Predictions of a model fitted to DFT for real and hypothetical materials (not simulated directly)

* trigonal Mg₂PdIr₆ (P3̄m1, trigonal): ML-r2SCAN RMS Fermi velocity 3.54 ×10⁵ m/s